Surrogate-model predictions

| Crystal | Space group | Case | Functional | Remark | (-1/-3) level measured from the valence band maximum [eV] |
|---|---|---|---|---|---|
| o-HfO2 | Pca21 | nearest-neighbour pair of an interstitial F atom and a single C atom replacing O | ML-HSE06 | shallow levels aren't counted | 3.72 |